Surrogate-model predictions

Task: estimate the ML-HSE06 result for Lu on Zr's site next to Sr on Zr's site in monoclinic ZrO2 (P21/c).
Answer: binding energy (positive if they attract) (Fermi level at the host's own trapped hole's level) 0.31 eV

Task: estimate the ML-HSE06 result for Cd on Ga's site next to Sr on Ga's site in wurtzite GaN (P63mc).
Answer: binding energy (positive if they attract) (Cd_Ga(0) + Sr_Ga(+1) → Cd_Ga–Sr_Ga(+1)) 0.34 eV

Task: estimate the ML-HSE06 result for a Fe–vacancy defect pair (Fe_{In}–V_{O}) in bixbyite diindium trioxide (Ia-3, cubic).
Answer: binding energy (positive if they attract) (Fe_In(-1) + v_O(+2) → Fe_In–v_O(+1)) 1.36 eV

Task: estimate the estimated HSE06 result for a Cu–K defect pair (Cu_{Ge}–K_{i}) in alpha-germanium (remark: shallow levels aren't counted).
Answer: transition level above valence band (0/-2) 0.33 eV

Task: estimate the ML-predicted HSE06 result for P on Se's site next to interstitial Cr in 2H-WSe2 (P63/mmc).
Answer: binding energy (positive if they attract) (P_Se(-1) + Cr_i(+2) → P_Se–Cr_i(+1)) 1.18 eV

Task: estimate the ML-HSE06 result for a C–Y defect pair (C_{O}–Y_{Ti}) in anatase (titanium(IV) oxide) (remark: shallow levels aren't counted).
Answer: transition level above valence band (-2/-3) 3.55 eV

Task: estimate the ML-estimated HSE06 result for vacancy-assisted diffusion of substitutional W on Ge sites in rutile germanium(IV) oxide (P4_2/mnm, tetragonal) (doubly negative).
Answer: migration barrier 3.44 eV

Task: estimate the surrogate HSE06 result for a Ga–Co defect pair (Ga_{O}–Co_{i}) in Cu2O (red copper oxide) (Pn-3m, cubic).
Answer: binding energy (positive if they attract) (Fermi level at the conduction band's bottom) 0.65 eV

Task: estimate the ML-HSE06 result for an As–Sn defect pair (As_{Zn}–Sn_{Zn}) in wurtzite zinc monoxide (P6_3mc, hexagonal).
Answer: binding energy (positive if they attract) (As_Zn(+1) + Sn_Zn(+1) + e⁻ → As_Zn–Sn_Zn(+1)) 0.27 eV

Task: estimate the ML-estimated HSE06 result for a Se–F defect pair (Se_{O}–F_{i}) in sinoite (disilicon dinitride oxide) (remark: shallow levels aren't counted).
Answer: transition level below conduction band (+1/0) 4.87 eV

Task: estimate the surrogate HSE06 result for a Cl–Ga defect pair (Cl_{N}–Ga_{B}) in h-boron nitride.
Answer: binding energy (positive if they attract) (between neutral defects) 2.51 eV

Task: estimate the estimated r2SCAN result for C migration by the interstitial mechanism in Si3N4 (P63/m) (β-phase, charge -2).
Answer: migration barrier 1.02 eV

Q: What does ML-HSE06 give for W migration by the vacancy mechanism in SiC (P63mc) (4H, on C's site, paired with a vacancy of C, charge +3)?
A: The migration barrier is 5.26 eV.

Q: What does estimated HSE06 give for a N–Sn defect pair (N_{Te}–Sn_{Zn}) in sphalerite zinc telluride?
A: The binding energy (positive if they attract) (N_Te(-1) + Sn_Zn(+2) → N_Te–Sn_Zn(+1)) is 0.94 eV.

Q: What does ML-predicted HSE06 give for a Ge–Si defect pair (Ge_{W}–Si_{S}) in tungstenite (tungsten(IV) sulfide) (P6_3/mmc, hexagonal)?
A: The binding energy (positive if they attract) (between neutral defects) is 0.72 eV.

Task: estimate the ML-predicted HSE06 result for a Li–Fe defect pair (Li_{Al}–Fe_{i}) in wurtzite aluminium nitride (remark: shallow levels aren't counted).
Answer: transition level above valence band (+1/0) 1.38 eV

Q: What does ML-HSE06 give for a C–Zr defect pair (C_{Hf}–Zr_{Si}) in hafnon (hafnium(IV) silicate)?
A: The binding energy (positive if they attract) (C_Hf(-4) + Zr_Si(-2) → C_Hf–Zr_Si(-6)) is 1.34 eV.

Q: What does ML-predicted HSE06 give for In on Hf's site next to Mg on Hf's site in HfO2 (Pca21)?
A: The binding energy (positive if they attract) (In_Hf(0) + Mg_Hf(+1) → In_Hf–Mg_Hf(+1)) is 0.87 eV.

Task: estimate the estimated HSE06 result for a Be–Hf defect pair (Be_{Sn}–Hf_{Sn}) in tetragonal rutile tin(IV) oxide.
Answer: binding energy (positive if they attract) (between neutral defects) 0.5 eV

Q: What does ML-estimated HSE06 give for a H–K defect pair (H_{i}–K_{i}) in alpha-quartz silicon(IV) oxide (P3_221, trigonal) (remark: shallow levels aren't counted)?
A: The transition level above valence band (0/-2) is 7.69 eV.

Task: estimate the ML-HSE06 result for a P–C defect pair (P_{As}–C_{i}) in zinc-blende gallium monoarsenide (remark: shallow levels aren't counted).
Answer: transition level above valence band (+1/0) 0.17 eV

Task: estimate the ML-HSE06 result for a C–Zr defect pair (C_{Ca}–Zr_{Ca}) in fluorite calcium difluoride (remark: shallow levels aren't counted).
Answer: transition level above valence band (-1/-2) 7.35 eV

Q: What does ML-HSE06 give for a Hf–Na defect pair (Hf_{Si}–Na_{i}) in zircon (ZrSiO4)?
A: The binding energy (positive if they attract) (Hf_Si(0) + Na_i(+1) → Hf_Si–Na_i(+1)) is 0.17 eV.

Task: estimate the estimated HSE06 result for a Be–Cd defect pair (Be_{Al}–Cd_{Al}) in alpha-aluminum(III) oxide.
Answer: binding energy (positive if they attract) (Be_Al(0) + Cd_Al(-1) → Be_Al–Cd_Al(-1)) 0.41 eV

Task: estimate the estimated r2SCAN result for vacancy-assisted diffusion of substitutional Be on Ti sites in rock-salt titanium(III) nitride (Fm-3m, cubic).
Answer: migration barrier 2.97 eV

Task: estimate the ML-predicted r2SCAN result for W_{i} migration in rhombohedral lithium metatantalate (R3c, rhombohedral) (net charge 0).
Answer: migration barrier 1.57 eV

Task: estimate the ML-predicted HSE06 result for Al on Sc's site next to C on Sc's site in cubic Sc2O3 (Ia-3).
Answer: binding energy (positive if they attract) (between neutral defects) 0.55 eV

Task: estimate the ML-HSE06 result for an Au–N defect pair (Au_{Si}–N_{i}) in diamond cubic elemental silicon (remark: shallow levels aren't counted).
Answer: transition level above valence band (0/-1) 0.73 eV

Task: estimate the surrogate HSE06 result for Mg on C's site next to Ti on C's site in C (Fd-3m).
Answer: binding energy (positive if they attract) (Mg_C(-1) + Ti_C(0) → Mg_C–Ti_C(-1)) 2.84 eV

Task: estimate the estimated HSE06 result for N on O's site next to Te on O's site in cubic Y2O3 (Ia-3).
Answer: binding energy (positive if they attract) (Fermi level at the conduction band's bottom) -0.05 eV

Q: What does surrogate HSE06 give for a B–H defect pair (B_{Mo}–H_{i}) in molybdenite (moly disulfide) (P6_3/mmc, hexagonal)?
A: The binding energy (positive if they attract) (between neutral defects) is 2.19 eV.

Q: What does ML-estimated HSE06 give for a Co–Cr defect pair (Co_{i}–Cr_{i}) in bromellite (beryllium monoxide)?
A: The binding energy (positive if they attract) (Co_i(-1) + Cr_i(-2) → Co_i–Cr_i(-3)) is 0.61 eV.